At the ML-DFT (r2SCAN) level, SrNi2P4 [I4/mmm] shows an elastic constant (C12) of 72 GPa. At the ML-DFT (r2SCAN) level, YHf2ZrSi4 [P3m1] shows an elastic constant (C12) of 81 GPa. At the ML-r2SCAN+U level, Lu6Ti3Cu2Si4O24 [Pm] shows an elastic constant (C12) of 90 GPa. According to ML-DFT (r2SCAN), ScTa2B3 [Immm] has an elastic constant (C12) of 125 GPa. According to ML-DFT (r2SCAN), Zr3Ni6Ge2 [Im-3m] has an elastic constant (C12) of 124 GPa. At the ML-DFT (r2SCAN) level, Tm6Cu16Al7 [Fm-3m] shows an elastic constant (C12) of 71 GPa. At the ML-r2SCAN+rVV10 level, Ta3Te2 [I4/mmm] shows an elastic constant (C12) of 83 GPa. At the ML-r2SCAN+rVV10 level, Ti4SnSe8 [P-3m1] shows an elastic constant (C12) of 26 GPa. At the ML-DFT (r2SCAN) level, Hf3GeMo2RhN5 [Cmcm] shows an elastic constant (C12) of 163 GPa. According to ML-DFT (r2SCAN), SnWO4 [P21/c] has an elastic constant (C12) of 36 GPa. According to ML-DFT (r2SCAN), RuPdAu2 [I-4m2] has an elastic constant (C12) of 161 GPa. At the ML-DFT (r2SCAN) level, Mn3MoPt6Au8 [R3m] shows an elastic constant (C12) of 148 GPa.